These calculated values have been blurred a little, so none is exact.

The approximate r2SCAN data give the three-dimensional diffusion barrier (upper limit) for Ru migration by the interstitial mechanism in ZrSiO4 (I41/amd, zircon-type, charge +2) (remark: At the highest saddle the closed shell isn't the lowest electronic state; If the spin changes on the way, to 2 unpaired electrons, the barrier in r2SCAN could be as low as 1.82 eV; If the spin changes on the way, to 2 unpaired electrons, the barrier in HSE06 could be as low as 1.93 eV) as 4.06 eV.
For the (0/-2) level relative to the valence band maximum of interstitial H next to interstitial H in HfSiO4 (I41/amd), approximate PBE0 yields 6.15 eV.
The approximate r2SCAN functional places the E_seg (relative to bulk Al₀.₂₅Ga₀.₇₅As) for germanium substituted for aluminum or gallium at the interface between Al₀.₂₅Ga₀.₇₅As and the GaAs(001) substrate (1.56 x 10^14 cm^-2) at about 0.00 eV.
Based on approximate HSE06, the association energy (neutral defects, positive = bound) for the Ca_Ga-P_N associate in wurtzite GaN (P6₃mc) (remark: Ca_Ga–P_N can rearrange into a lower defect) is estimated at about 0.73 eV.
Next is Al on Si's site next to N on O's site in ZrSiO4 (I41/amd) (remark: Al_Si–N_O(+6) has rearranged away from the named sites; Al_Si–N_O(+6) may not be converged; N_O(+5) can rearrange into a lower defect; N_O(+5) may not be converged; the host may rearrange around N_O(+5)), where approximate HSE06 puts the association energy (Al_Si⁺¹ + N_O⁺⁵ -> (Al_Si–N_O)⁺⁶, positive = bound) at about 5.50 eV.
Approximate r2SCAN+rVV10 with HSE06 band edges predicts the conduction band lineup (BN measured from SnS₂) for 1L-BN/1L-SnS₂ to be 4.3 eV.
